Task: estimate the ML-HSE06 + spin-orbit coupling result for the InP–Al0.25Ga0.75As0.5Sb0.5 heterointerface on InP(001) (remark: this method failed a lab check).
Answer: ΔE_c (second layer relative to the first layer) 0.39 eV

Q: What does ML-HSE06 + spin-orbit coupling give for In0.0625Al0.9375As/In0.125Al0.3125Ga0.5625As0.8125P0.1875 on GaAs(001) (remark: this method failed a lab check)?
A: The ΔE_c (second layer relative to the first layer) is 0.13 eV.

Task: estimate the ML-HSE06 + spin-orbit coupling result for the In0.625Ga0.375P0.4375Sb0.5625–InAs0.0625P0.4375Sb0.5 heterointerface on GaSb(110) (remark: this method failed a lab check).
Answer: ΔE_c (second layer relative to the first layer) -0.01 eV

Q: What does ML-HSE06 + spin-orbit coupling give for Ge/Cd0.6875Mg0.3125S0.875Se0.125 on GaAs(001) (remark: this method failed a lab check)?
A: The ΔE_c (second layer relative to the first layer) is -0.25 eV.

Q: What does ML-HSE06 + spin-orbit coupling give for the InAlAs (In content 18.75%)–In0.8125Ga0.1875As0.5625P0.4375 heterointerface on In0.3125Ga0.6875As(110) (remark: this method failed a lab check)?
A: The ΔE_c (second layer relative to the first layer) is -0.67 eV.

Task: estimate the ML-HSE06 + spin-orbit coupling result for the In0.125Al0.375Ga0.5N–InAlN (In content 25%) heterointerface on GaN(0001) (remark: this method failed a lab check).
Answer: ΔE_c (second layer relative to the first layer) 0.03 eV

Q: What does ML-HSE06 + spin-orbit coupling give for the AlAsP (P content 37.5%)–In0.3125Al0.1875Ga0.5P heterointerface on Ge(110) (remark: this method failed a lab check)?
A: The ΔE_c (second layer relative to the first layer) is 0.29 eV.

Task: estimate the ML-HSE06 + spin-orbit coupling result for GaSb/CdS0.4375Se0.1875Te0.375 on GaSb(001) (remark: this method failed a lab check).
Answer: ΔE_c (second layer relative to the first layer) -0.44 eV